{"compound": "rhodium(001) on a hafnium carbide (110) substrate", "method": "ML-r2SCAN+rVV10", "remark": "this method failed a lab check", "separation work [J m⁻²]": 5.24}
{"compound": "yttrium(0001) on a TaN-terminated ditantalum nitride (−12−11) substrate", "method": "ML-r2SCAN+rVV10", "remark": "this method failed a lab check", "separation work [J m⁻²]": 3.17}
{"compound": "titanium nitride (001) on a B-terminated scandium diboride (0001) substrate", "method": "ML-r2SCAN+rVV10", "remark": "this method failed a lab check", "separation work [J m⁻²]": 3.28}
{"compound": "titanium nitride (001) on a niobium pentoxide (100) substrate", "method": "ML-r2SCAN+rVV10", "remark": "this method failed a lab check", "separation work [J m⁻²]": 1.39}
{"compound": "Pt3Sn(111) on a lanthanum oxyorthosilicate (100) substrate", "method": "ML-r2SCAN+rVV10", "remark": "this method failed a lab check", "separation work [J m⁻²]": 1.08}
{"compound": "titanium aluminide (101) on a palladium silicide (10−11) substrate", "method": "ML-r2SCAN+rVV10", "remark": "this method failed a lab check", "separation work [J m⁻²]": 3.15}
{"compound": "titanium(0001) on a baddeleyite-structured zirconia(−111) substrate", "method": "ML-r2SCAN+rVV10", "remark": "this method failed a lab check", "separation work [J m⁻²]": 2.72}
{"compound": "Nb(110) on MgF2(100) (rutile structure)", "method": "ML-r2SCAN+rVV10", "remark": "this method failed a lab check", "separation work [J m⁻²]": 0.68}
{"compound": "molybdenum(110) on a lanthanum indate (001) substrate", "method": "ML-r2SCAN+rVV10", "remark": "this method failed a lab check", "separation work [J m⁻²]": 2.78}
{"compound": "Na(110) on CaTiO3(001) (orthorhombic perovskite structure)", "method": "ML-r2SCAN+rVV10", "remark": "this method failed a lab check", "separation work [J m⁻²]": 0.83}
{"compound": "gold(001) on a rutile-structured germanium dioxide (110) substrate", "method": "ML-r2SCAN+rVV10", "remark": "this method failed a lab check", "separation work [J m⁻²]": 0.89}
{"compound": "palladium(111) on a magnesium silicon nitride (100) substrate", "method": "ML-r2SCAN+rVV10", "remark": "this method failed a lab check", "separation work [J m⁻²]": 2.39}
{"compound": "platinum(111) on a hafnium carbide (001) substrate", "method": "ML-r2SCAN+rVV10", "remark": "this method failed a lab check", "separation work [J m⁻²]": 3.48}
{"compound": "ruthenium aluminide (110) on a potassium chloride (110) substrate", "method": "ML-r2SCAN+rVV10", "remark": "this method failed a lab check", "separation work [J m⁻²]": 0.47}
{"compound": "lanthanum(111) on a V-terminated trivanadium silicide (111) substrate", "method": "ML-r2SCAN+rVV10", "remark": "this method failed a lab check", "separation work [J m⁻²]": 2.82}
{"compound": "CuPd(110) on TaC(001) (rock salt structure)", "method": "ML-r2SCAN+rVV10", "remark": "this method failed a lab check", "separation work [J m⁻²]": 2.87}
{"compound": "aluminum(001) on a zinc oxide (10−10) substrate", "method": "ML-r2SCAN+rVV10", "remark": "this method failed a lab check", "separation work [J m⁻²]": 1.74}
{"compound": "Au(111) on Ti-ended Ti3SiC2(0001) (312 MAX structure)", "method": "ML-r2SCAN+rVV10", "remark": "this method failed a lab check", "separation work [J m⁻²]": 4.34}
{"compound": "rhodium(001) on a divanadium carbide (110) substrate", "method": "ML-r2SCAN+rVV10", "remark": "this method failed a lab check", "separation work [J m⁻²]": 5.30}
{"compound": "iron(110) on a strontium molybdate (112) substrate", "method": "ML-r2SCAN+rVV10", "remark": "this method failed a lab check", "separation work [J m⁻²]": 1.13}
{"compound": "Cu(111) on TiSi(210) (FeB structure)", "method": "ML-r2SCAN+rVV10", "remark": "this method failed a lab check", "separation work [J m⁻²]": 3.00}
{"compound": "antimony(0001) on a Sr-terminated strontium zirconate (101) substrate", "method": "ML-r2SCAN+rVV10", "remark": "this method failed a lab check", "separation work [J m⁻²]": 0.36}
{"compound": "rhodium(111) on a N-terminated tungsten carbide-structured tantalum nitride (10−12) substrate", "method": "ML-r2SCAN+rVV10", "remark": "this method failed a lab check", "separation work [J m⁻²]": 2.77}
{"compound": "copper(111) on a beryllium oxide (10−10) substrate", "method": "ML-r2SCAN+rVV10", "remark": "this method failed a lab check", "separation work [J m⁻²]": 0.66}